Predictions of a model fitted to DFT for known or invented materials.

crystal & theory & remark & work of separation [J/m²] \\
\hline
BeS(110) [F$\bar{4}$3m] on an Ir(111) [Fm$\bar{3}$m] substrate & ML-r²SCAN+rVV10 & this method failed a lab check & 1.7 \\
PdGa(100) [P2$_{1}$3] on a RuAl(110) [Pm$\bar{3}$m] substrate & ML-r²SCAN+rVV10 & this method failed a lab check & 3.2 \\
La$_{2}$O$_{2}$Te(102) [I4/mmm] on a Sr$_{2}$Sn(001) [Pnma] substrate, fit 2 & ML-r²SCAN+rVV10 & this method failed a lab check & 0.8 \\
YSe(100) [Fm$\bar{3}$m] on a CdS(100) [F$\bar{4}$3m] substrate & ML-r²SCAN+rVV10 & this method failed a lab check & 1.2 \\
RbF(100) [Fm$\bar{3}$m] on a BiVO$_{4}$(010) [Pbcn] substrate & ML-r²SCAN+rVV10 & this method failed a lab check & 0.4 \\
SmSF(001) [P4/nmm] on a Ta$_{2}$AlC(0001) [P6$_{3}$/mmc] substrate, fit 2 & ML-r²SCAN+rVV10 & this method failed a lab check & 2.5 \\
F-43m YPtSb(110) on Fdd2 Ag2O3(010) & ML-r²SCAN+rVV10 & this method failed a lab check & 5.3 \\
SiO$_{2}$(101) [P4$_{1}$2$_{1}$2] on a Sb$_{2}$Te$_{3}$(0001) [R$\bar{3}$m] substrate & ML-r²SCAN+rVV10 & this method failed a lab check & 0.8 \\
CdS(11$\bar{2}$0) [P6$_{3}$mc] on a Ba$_{3}$In$_{2}$O$_{6}$(001) [I4/mmm] substrate & ML-r²SCAN+rVV10 & this method failed a lab check & 0.7 \\
R-3m Sb(0001) on I4/mmm WSi2(101) & ML-r²SCAN+rVV10 & this method failed a lab check & 1.1 \\
NdS(100) [Fm$\bar{3}$m] on a LaOF(101) [P4/nmm] substrate, fit 2 & ML-r²SCAN+rVV10 & this method failed a lab check & 0.8 \\
TiC(100) [Fm$\bar{3}$m] on a Pd$_{2}$Si(11$\bar{2}$1) [P$\bar{6}$2m] substrate, fit 2 & ML-r²SCAN+rVV10 & this method failed a lab check & 2.4 \\
Ni$_{3}$S$_{2}$(10$\bar{1}$1) [R32] on an AgGaSe$_{2}$(110) [I$\bar{4}$2d] substrate & ML-r²SCAN+rVV10 & this method failed a lab check & 0.7 \\
Fm-3m CoSi2(110) on Immm Sr2PdO3(001) & ML-r²SCAN+rVV10 & this method failed a lab check & 0.9 \\
Ti$_{5}$Se$_{4}$(110) [I4/m] on an AgGaS$_{2}$(110) [I$\bar{4}$2d] substrate & ML-r²SCAN+rVV10 & this method failed a lab check & 0.7 \\
V$_{2}$B$_{3}$(010) [Cmcm] on a CdF$_{2}$(110) [Fm$\bar{3}$m] substrate, fit 3 & ML-r²SCAN+rVV10 & this method failed a lab check & 2.4 \\
Si(110) [Fd$\bar{3}$m] on an InYN$_{2}$(010) [Pmc2$_{1}$] [wurtzite (10-10)] substrate, fit 2 & ML-r²SCAN+rVV10 & this method failed a lab check & 2.6 \\
Pm-3m TlBr(110) on Im-3m Ir3Ge7(100) & ML-r²SCAN+rVV10 & this method failed a lab check & 0.8 \\
HoHg(110) [Pm$\bar{3}$m] on a Si$_{2}$CN$_{4}$(100) [Aea2] substrate & ML-r²SCAN+rVV10 & this method failed a lab check & 1.9 \\
BiF$_{3}$(101) [Pnma] on a MoO$_{3}$(100) [Pnma] substrate, fit 2 & ML-r²SCAN+rVV10 & this method failed a lab check & 0.2 \\
Fd-3m Mg2GeO4(110) on Fm-3m LaTe(100) & ML-r²SCAN+rVV10 & this method failed a lab check & 2.2 \\
Zr$_{2}$Si(101) [I4/mcm] on a VIr$_{3}$(100) [Pm$\bar{3}$m] substrate, fit 4 & ML-r²SCAN+rVV10 & this method failed a lab check & 5.0 \\
C(0001) [P6$_{3}$/mmc] on a Cu$_{2}$CdSiS$_{4}$(110) [Pmn2$_{1}$] substrate & ML-r²SCAN+rVV10 & this method failed a lab check & 0.3 \\
SrTiO$_{3}$(110) [Pm$\bar{3}$m] on a LiO(10$\bar{1}$2) [P6$_{3}$/mmc] substrate, fit 3 & ML-r²SCAN+rVV10 & this method failed a lab check & 1.8 \\